Predictions of a model fitted to DFT for known or invented materials (not first-principles results)

* ScGa3S6 (space group R3): ML-DFT-r2SCAN estimated band-gap deformation potential dE_g/d ln V -2.3 eV
* Ca3TiO2(BO3)2 (space group Pmc21): ML-DFT-r2SCAN estimated band-gap deformation potential dE_g/d ln V -1.8 eV
* RbTcO4 (space group C2/c): ML-DFT-r2SCAN estimated band-gap deformation potential dE_g/d ln V 0.8 eV
* KNd2IrO6 (space group P21/c): ML-DFT-r2SCAN (remark: 4f levels left out) estimated band-gap deformation potential dE_g/d ln V 0.4 eV
* CrAsS3 (space group Pnma): ML-r2SCAN+rVV10 estimated band-gap deformation potential dE_g/d ln V 0.4 eV
* InRhSeO6 (space group P-31c): ML-r2SCAN+U estimated band-gap deformation potential dE_g/d ln V -7.2 eV
* CdZnO2 (space group I-42d): ML-DFT-r2SCAN estimated band-gap deformation potential dE_g/d ln V -0.5 eV
* Mo2H4CdIN5 (space group P21/c): ML-r2SCAN+rVV10 estimated band-gap deformation potential dE_g/d ln V -0.1 eV
* C13H13CuNb3O3 (space group P21): ML-r2SCAN+rVV10 estimated band-gap deformation potential dE_g/d ln V 0.3 eV
* Bi4O5Cl2 (space group P21/c): ML-r2SCAN+rVV10 estimated band-gap deformation potential dE_g/d ln V 1.2 eV
* Rb2Li6Cd3Ge3S7 (space group P21): ML-DFT-r2SCAN estimated band-gap deformation potential dE_g/d ln V 0.1 eV
* C13H20O2 (space group Cc): ML-r2SCAN+rVV10 estimated band-gap deformation potential dE_g/d ln V 0.7 eV
* YCoO3 (space group P63cm): ML-DFT-r2SCAN estimated band-gap deformation potential dE_g/d ln V -0.5 eV
* RbBiF4 (space group I41/a): ML-DFT-r2SCAN estimated band-gap deformation potential dE_g/d ln V -0.5 eV
* PtTiF6 (space group C2/m): ML-r2SCAN+rVV10 estimated band-gap deformation potential dE_g/d ln V 0.6 eV
* C10H10N2S6Zn (space group C2/c): ML-DFT-r2SCAN estimated band-gap deformation potential dE_g/d ln V 0.6 eV
* ZnMnFe4O8 (space group F-43m): ML-r2SCAN+U estimated band-gap deformation potential dE_g/d ln V 3.1 eV
* Ca5MgB2S5O4 (space group R-3m): ML-DFT-r2SCAN estimated band-gap deformation potential dE_g/d ln V 1.1 eV
* Cu3NbTeSe3 (space group R3m): ML-DFT-r2SCAN estimated band-gap deformation potential dE_g/d ln V 1.1 eV
* BaSr3NiMoO8 (space group P-3m1): ML-r2SCAN+U estimated band-gap deformation potential dE_g/d ln V 2.5 eV
* Rb3V2RuO9 (space group Cm): ML-r2SCAN+U estimated band-gap deformation potential dE_g/d ln V 0.2 eV
* Sm6Fe6Co2Ge3S23 (space group P-6m2): ML-DFT-r2SCAN (remark: 4f levels left out) estimated band-gap deformation potential dE_g/d ln V 0.9 eV
* Cs3Tb2FeSe6 (space group R-3m): ML-DFT-r2SCAN (remark: 4f levels left out) estimated band-gap deformation potential dE_g/d ln V 1.0 eV
* SrAgNaS2 (space group R3c): ML-DFT-r2SCAN estimated band-gap deformation potential dE_g/d ln V -2.1 eV
* Ag2SiTeS4 (space group P1): ML-r2SCAN+rVV10 estimated band-gap deformation potential dE_g/d ln V 1.1 eV
* Ba2CrTiO6 (space group I4/mmm): ML-r2SCAN+U estimated band-gap deformation potential dE_g/d ln V 0.7 eV
* GaTaOTe3 (space group P1): ML-DFT-r2SCAN estimated band-gap deformation potential dE_g/d ln V 1.7 eV
* RbSnO(AsO4) (space group Pna21): ML-DFT-r2SCAN estimated band-gap deformation potential dE_g/d ln V -6.2 eV
* AgTbSe2 (space group R-3m): ML-DFT-r2SCAN (remark: 4f levels left out) estimated band-gap deformation potential dE_g/d ln V 3.6 eV
* RbCO2Br5 (space group Cc): ML-DFT-r2SCAN estimated band-gap deformation potential dE_g/d ln V 0.5 eV
* BeZn2Hg3Te3S3 (space group R3m): ML-r2SCAN+rVV10 estimated band-gap deformation potential dE_g/d ln V -2.0 eV
* ordered CdTe0.75S0.25 (space group Pmm2): ML-r2SCAN+rVV10 estimated band-gap deformation potential dE_g/d ln V -2.2 eV